{"compound": "Fd-3m Fe3O4(111) on Pm-3m CsAu(110)", "method": "ML-r2SCAN+rVV10 with HSE06 band edges", "remark": "this method failed a lab check", "p-type Schottky barrier height [eV]": 0.75}
{"compound": "Fm-3m nickel(100)/P63mc zinc oxide (11-20) contact", "method": "ML-r2SCAN+rVV10 with HSE06 band edges", "remark": "this method failed a lab check", "p-type Schottky barrier height [eV]": 2.34}
{"compound": "P-3m1 Zr5Te6(10-10) on I4/mmm Ba4As2O(001)", "method": "ML-r2SCAN+rVV10 with HSE06 band edges", "remark": "this method failed a lab check", "p-type Schottky barrier height [eV]": 0.74}
{"compound": "Pm-3m PrMg(110)/P-3m1 lanthanum oxide (0001) contact", "method": "ML-r2SCAN+rVV10 with HSE06 band edges", "remark": "this method failed a lab check; 4f levels left out", "p-type Schottky barrier height [eV]": 4.20}
{"compound": "P4/mmm FeNi(100) on Pm-3m BaSnO3(110)", "method": "ML-r2SCAN+rVV10 with HSE06 band edges", "remark": "this method failed a lab check", "p-type Schottky barrier height [eV]": 3.05}
{"compound": "P21/m molybdenum ditelluride (001)/P3121 germanium dioxide (10-11) contact", "method": "ML-r2SCAN+rVV10 with HSE06 band edges", "remark": "this method failed a lab check", "p-type Schottky barrier height [eV]": 4.04}
{"compound": "Pnma SRO(100)/Fd-3m silicon(100) contact, lattice match 3", "method": "ML-r2SCAN+rVV10 with HSE06 band edges", "remark": "this method failed a lab check", "p-type Schottky barrier height [eV]": 0.42}
{"compound": "P-3m1 TiTe2(0001) on R3m Sb2TeSe2(0001)", "method": "ML-r2SCAN+rVV10 with HSE06 band edges", "remark": "this method failed a lab check", "p-type Schottky barrier height [eV]": 0.24}